- Ca4PAt5 in P3m1: ML-r²SCAN+rVV10 m_e* 0.60 m_e
- V₂Bi₃NaO₁₀ in P1: ML-DFT (r2SCAN) m_e* 2.47 m_e
- As₂CuBr₃ in C2/c: ML-r²SCAN+rVV10 m_e* 0.65 m_e
- O10H8Br2CdI2N2 in P21/c: ML-r²SCAN+rVV10 m_e* 2.8 m_e
- N₁₂H₂₂Si₂ in P2₁/c: ML-r²SCAN+rVV10 m_e* 0.57 m_e
- GaTeSe2 in P1: ML-r²SCAN+rVV10 m_e* 0.49 m_e
- Al₂Rb₄S₅ in Pna2₁: ML-r²SCAN+rVV10 m_e* 0.36 m_e
- Cr₂ScRbO₈ in P3̄m1: ML-DFT (r2SCAN) m_e* 1.87 m_e
- PdMg₁₄CaO₁₆ in P4/mmm: ML-r²SCAN+U m_e* 6.2 m_e
- BiAsTe3 in C2/m: ML-r²SCAN+rVV10 m_e* 0.181 m_e
- PuLaO₄ in P4/mmm: ML-DFT (r2SCAN) m_e* 2.38 m_e
- C₁₉H₁₇ClO₂ in P1̄: ML-r²SCAN+rVV10 m_e* 7.8 m_e
- BeCdSe₂ in Pmn2₁: ML-r²SCAN+rVV10 m_e* 0.196 m_e
- GaCH₂ in P3m1: ML-r²SCAN+rVV10 m_e* 0.45 m_e
- KRbPbS2O8 in P3221: ML-DFT (r2SCAN) m_e* 1.88 m_e
- MoAl₇Ca₇Na₁₀H₅₀ in C2/c: ML-DFT (r2SCAN) m_e* 2.10 m_e
- Ba₄As₂O in I4/mmm: ML-r²SCAN+rVV10 m_e* 0.29 m_e
- Sr5V3O12Cl in P63/m: ML-DFT (r2SCAN) m_e* 16.9 m_e
- Sr₄Si₃Pd₂SO₁₅ in P1̄: ML-DFT (r2SCAN) m_e* 12.3 m_e
- C7H6BNS2 in P21/c: ML-r²SCAN+rVV10 m_e* 4.5 m_e
- ordered Cs₀.₅Rb₀.₅LaCuO₃ in P2₁: ML-DFT (r2SCAN) m_e* 2.03 m_e
- CoZnSi₂Ge₂O₁₀ in Pnnm: ML-DFT (r2SCAN) m_e* 0.46 m_e
- Al₂LuO₄I in C2/m: ML-DFT (r2SCAN) m_e* 0.62 m_e
- PuNp₂Cs₂Te₆ in C2/m: ML-r²SCAN+rVV10 m_e* 6.0 m_e
- C₁₈H₃₀Br₂O₂P₂ in P1̄: ML-r²SCAN+rVV10 m_e* 5.6 m_e
- In₂CuAgS₄ in I4̄2m: ML-DFT (r2SCAN) m_e* 0.101 m_e
- Mg₃NaRbKH₉ in Cc: ML-DFT (r2SCAN) m_e* 0.60 m_e
- MoNa₃O₅ in P4̄m2: ML-DFT (r2SCAN) m_e* 16.2 m_e
- TaTlBa₄O₈ in Cc: ML-DFT (r2SCAN) m_e* 0.72 m_e
- Ce2Ni3Ge2Te2O17 in P21/m: ML-r²SCAN+U m_e* 30 m_e
- Th₂BaP₂Se₂ in I4̄: ML-DFT (r2SCAN) m_e* 0.50 m_e
- ordered BaZr₀.₁₂₅Ti₀.₈₇₅O₃ in P1̄: ML-DFT (r2SCAN) m_e* 1.00 m_e